Estimated by a model fitted to DFT

Compound	Theory	Remark	Work of separation [J m-2]
monoclinic Y₂Si₂O₇(010) with a hexagonal ZrNi₃(0001) overlayer	ML-r2SCAN+rVV10	this method failed a lab check: work of separation	1.45
P-6m2 MoC(10-10) on I4/mcm CuAl2(110)	ML-r2SCAN+rVV10	-	3.61
Pnma NiGe(001) on Pm-3m YAg(100)	ML-r2SCAN+rVV10	-	3.23
trigonal Hf₂N₂S(01-11) with a monoclinic Bi₂O₃(010) overlayer	ML-r2SCAN+rVV10	-	0.67
orthorhombic PdSi(011) with a tetragonal Y₂BiO₂(101) overlayer	ML-r2SCAN+rVV10	-	1.51
P63/mmc Be(0001) on Fm-3m TbAs(100)	ML-r2SCAN+rVV10	-	1.48
wurtzite-stannite Cu₂HgSiS₄(010) with a CsCl-type TbMg(100) overlayer	ML-r2SCAN+rVV10	this method failed a lab check: work of separation	3.08
cubic Ca(110) with a tetragonal WSi₂(001) overlayer	ML-r2SCAN+rVV10	-	2.6
Pm-3m HfRu(100) on Im-3m W(110)	ML-r2SCAN+rVV10	-	5.65
trigonal SiTe₂(0001) with a cubic ScSe(100) overlayer	ML-r2SCAN+rVV10	-	1.27
R-3m Ba3V2O8(0001) on R-3m MgB9N(0001)	ML-r2SCAN+rVV10	-	0.78
orthorhombic RbO(011) with an orthorhombic ScGe₂(010) overlayer	ML-r2SCAN+rVV10	this method failed a lab check: work of separation	0.53
trigonal CaCd₂P₂(0001) with a B2 TbZn(111) overlayer	ML-r2SCAN+rVV10	this method failed a lab check: work of separation	1.84
W5Si3-type V₅Si₃(110) with an ε-Cu₁₅Si₄(100) overlayer	ML-r2SCAN+rVV10	-	3.83
L12 VRh₃(100) with a hexagonal Mg(10-10) overlayer	ML-r2SCAN+rVV10	-	3.45
FeB-type TiB(101) with a tetragonal Ni₂B(101) overlayer	ML-r2SCAN+rVV10	-	4.52
Im-3m W(100) on Fd-3m LaMg2(100)	ML-r2SCAN+rVV10	-	3.21
monoclinic Sr₂Ru₃O₁₀(100) with a cubic MgAu(100) overlayer	ML-r2SCAN+rVV10	-	3.3
cubic LaN(100) with a cubic HfB₁₂(111) overlayer	ML-r2SCAN+rVV10	this method failed a lab check: work of separation	2.65
Pm-3m PdCu3(111) on P42/mnm TaO2(100)	ML-r2SCAN+rVV10	-	1.2
hexagonal YSF(10-10) with a monoclinic Cu₂SiSe₃(010) overlayer	ML-r2SCAN+rVV10	-	0.79
MgCu2-type ScNi₂(100) with a hexagonal Ta₂AlC(0001) overlayer	ML-r2SCAN+rVV10	-	4.5
orthorhombic Al₄CO₄(010) with a hexagonal NiAs(10-11) overlayer	ML-r2SCAN+rVV10	this method failed a lab check: work of separation	0.95
t-ZrO₂(001) with a Cu3Au-type NbIr₃(100) overlayer	ML-r2SCAN+rVV10	this method failed a lab check: work of separation	2.68
Zr(0001) bonded to PbWO₄(101)	ML-r2SCAN+rVV10	this method failed a lab check: a work of adhesion's change between two substrates	1.96
tetragonal CsAgO(110) with a tetragonal AlInP₂(100) [zincblende (110)] overlayer	ML-r2SCAN+rVV10	-	0.46
orthorhombic Sr₂Nb₂O₇(010) with an orthorhombic perovskite BaTiO₃(100) overlayer	ML-r2SCAN+rVV10	-	1.21
monoclinic Ni₅Ge₃(110) with an orthorhombic TiSi(001) overlayer	ML-r2SCAN+rVV10	-	3.02
Pm-3m CoAl(110) on P63/mmc CaIn2P2(0001)	ML-r2SCAN+rVV10	this method failed a lab check: work of separation	2.3
Ce(111) bonded to LaOCl(001)	ML-r2SCAN+rVV10	this method failed a lab check: a work of adhesion's change between two substrates	0.77
monoclinic BiScO₃(010) with a cubic BaMoO₃(110) overlayer	ML-r2SCAN+rVV10	this method failed a lab check: work of separation	2.28
Be(0001) bonded to La₂SiO₅(−101)	ML-r2SCAN+rVV10	this method failed a lab check: a work of adhesion's change between two substrates	0.99